MnPt7Ge2Bi2 (I4/mmm) | ML-DFT-r2SCAN | ħω_p: 4.52 eV
ZrMoN2 (R-3m) | ML-DFT-r2SCAN | intraband plasma energy at the r2SCAN level: 6.23 eV